formula	space group	case	theory	remark	result
tetragonal spinel Mn2TiO4(110)	-	from the bulk band edges	ML-DFT-r2SCAN	-	ionization potential 4.42 eV
Y3W gate on HfO2	-	-	ML-DFT-r2SCAN	a learned potential made the glass; this method failed a lab check	effective work function 3.28 eV
PbSnO3/SrxCa1−xZrO3 (x = 0.5) heterojunction grown on Ba0.5Sr0.5TiO3(001)	-	-	an ML model of a dielectric-dependent hybrid + spin-orbit coupling	this method failed a lab check	electron barrier from the first layer into the second 1.93 eV
Cs3Al3OSe4S	P2_1/c, monoclinic	-	ML-r²SCAN and HSE06	-	electronic permittivity 3.48
VCoSi/diamond(001) stack	-	-	ML-DFT-r2SCAN	-	interface energy 4.43 J/m²
Bi(0001) on top of Y2SiO5(001) (X2 oxyorthosilicate structure)	-	-	ML-r²SCAN+rVV10 with HSE06 band edges	-	electron barrier 3.65 eV
Si-Sb glass (15 at.% Sb, balance Si)	-	-	ML-r²SCAN+rVV10	a learned potential made the glass	formation energy 0.22 eV/atom
Sr5Sc3Ag4Pd	Pm, monoclinic	-	ML-DFT-r2SCAN	-	predicted band gap 0.00 eV
La2BiO2(101)/Y2Ge2O7(001)	-	-	ML-r²SCAN+rVV10 with HSE06 band edges	this method failed a lab check	electron barrier 0.94 eV
Ti2YN(0001)	P6_3/mmc, hexagonal	-	an ML model of the study of adsorption in HSE06 (starting from r²SCAN's structures)	-	adsorption energy of N by HSE06 -3.07 eV
YSn3/ZnO(10-10) stack	-	-	ML-DFT-r2SCAN	-	interface energy -1.62 J/m²
Y3Al3In8Rh4	Cm, monoclinic	-	ML-DFT-r2SCAN	-	predicted band gap 0.00 eV
YMn3Si2	C2/m	-	ML-DFT-r2SCAN	-	plasma frequency 1.56 eV
SrB2S4	P2_1/c, monoclinic	H at an interstitial site (H(i)), under the most favorable growth conditions for the defect	ML-r²SCAN with HSE06 band edges	further charges may be stable	formation energy with Fermi level in mid gap 1.52 eV
KZr5S8	C2/m, monoclinic	-	ML-DFT-r2SCAN	-	bulk modulus 61 GPa
LaNa13Al12O26	R-3, rhombohedral	-	ML-DFT-r2SCAN	-	predicted band gap 4.03 eV